- amorphous Ga75Ti25 oxynitride with 6% N: ML-r²SCAN (remark: a learned potential made the glass) estimated energy gap including band tails 2.9 eV
- Si0.48Al0.31Ta0.21O1.058N0.595 glass: ML-r²SCAN (remark: a learned potential made the glass) estimated energy gap including band tails 2.6 eV
- amorphous As53Sb9S38: ML-r2SCAN+D3 (remark: a learned potential made the glass) estimated E_gap (excl. tail states) 1.6 eV
- Ge18Ga13Te48Se21 glass: ML-r2SCAN+D3 (remark: a learned potential made the glass) estimated E_gap (excl. tail states) 1.1 eV